- a-B0.82Sr0.18O0.537N0.582: ML-r2SCAN+rVV10 (remark: a learned potential made the glass) ΔE_form -1.82 eV/atom
- Si16WZr15 (Cm), neutral W-site vacancy, W-rich conditions: ML-r²SCAN defect formation enthalpy ΔHf 1.17 eV
- Ge0.125Si0.875/Ge0.71875Si0.28125 interface on a (110) Si0.25Ge0.75 substrate: ML-HSE06 + SOC (remark: this method failed a lab check) barrier height for holes going from Si0.875Ge0.125 to Si0.28125Ge0.71875 -0.34 eV
- Au3CsTe2 (Cm): ML-r2SCAN+rVV10 bulk modulus B 20.4 GPa
- BaLaMgNbO6 (R3): ML-r²SCAN predicted band gap Eg 3.96 eV
- Ag3Sc/a-ZrO2 stack: ML-r²SCAN (remark: a learned potential made the glass; this method failed a lab check) EWF 3.69 eV
- Ga0.5In0.5P/Al0.3125Ga0.6875As0.8125P0.1875 interface on a (001) Al0.3125Ga0.6875As substrate: ML-HSE06 + SOC (remark: this method failed a lab check) barrier height for electrons going from In0.5Ga0.5P to Al0.3125Ga0.6875As0.8125P0.1875 0.15 eV
- S4SnSr2 (Pnma): ML-HSE06 predicted band gap Eg 3.48 eV
- Sb(0001) on ScPO4(100) (zircon structure): ML-r2SCAN+rVV10 with HSE06 band edges electron Schottky barrier 2.07 eV
- a-Si14As12Sb12Se62 (at.%): an ML model of a learned potential density (d) 4.02 g/cc
- film of Li on CdTe(001): ML-r²SCAN interface energy per unit area -3.35 J/m^2
- RuO2(110) contact to 1L BiOCl: ML-r2SCAN+rVV10 unrelaxed separation energy per unit area 0.43 J/m^2
- MgZn4Se5 (I-4): ML-r²SCAN hole effective mass 0.81 m_0
- Co4Ga12Mg (Im-3): ML-HSE06 predicted band gap Eg 0.00 eV
- H12N6O4S2Ti4 (Pna21): ML-r2SCAN+rVV10 hole effective mass 4.3 m_0
- InAs0.75Sb0.25/In0.0625Al0.3125Ga0.625As on InP(110): ML-HSE06 + SOC (remark: this method failed a lab check) barrier height for holes going from InAs0.75Sb0.25 to In0.0625Al0.3125Ga0.625As 0.58 eV
- a-(ZrO2)0.59(Al2O3)0.156(BaO)0.254: ML-r2SCAN+rVV10 (remark: a learned potential made the glass) mass per unit volume 4.85 g/cc
- a-Al0.88Si0.12O0.967N0.395: ML-r2SCAN+rVV10 (remark: a learned potential made the glass) ΔE_form -2.60 eV/atom
- amorphous P37Se63: ML-r2SCAN+rVV10 (remark: a learned potential made the glass) mass per unit volume 3.71 g/cc
- Al2Au2N7Sc12 (I4/mmm): ML-r2SCAN+rVV10 bulk modulus B 143 GPa
- Ba3CaSe4 (P4/mmm): ML-r2SCAN and r2SCAN+rVV10 εs 14.5
- AsOsTe (P213), neutral Te-site vacancy, Te-rich conditions: ML-r²SCAN defect formation enthalpy ΔHf 3.96 eV
- crystalline V3WN4/a-SiO2 stack: ML-r²SCAN (remark: a learned potential made the glass; this method failed a lab check) EWF 3.83 eV
- bilayer LuPS4: ML-r2SCAN+rVV10 (remark: this method failed a lab check) work of separation W_sep 0.228 J/m^2